Machine-learning estimates, not calculations

With ML-predicted r²SCAN+rVV10, we obtain for TiSe (101̄0) (P6₃/mmc)/V₃Ge (110) (Pm3̄n) a work of separation of 3.23 J m⁻².
Calculations on Pm-3m ZrRu(110) on P21/c La2Si2O7(011) with ML-predicted r²SCAN+rVV10 (remark: this method failed a lab check: work of separation) yield a work of separation of 1.39 J m⁻².